Surrogate-model predictions

[estimated hybrid DFT (HSE06)] cubic Y2O3 [Ia-3], interstitial F next to interstitial Mn: binding energy (positive if they attract) (Fermi level at mid-gap) = 0.73 eV